compound	space group	system	theory	result
Zn₇Co₉Cu₂Ni₁₀Sb₈	R3m, no. 160	neutral Zn vacancy (V_{Zn}), at the Zn-rich extreme	ML-r²SCAN	formation energy 0.5 eV
Fr3CsIn4Cu4F24	P21/c	-	ML-r²SCAN	predicted Eg 1.5 eV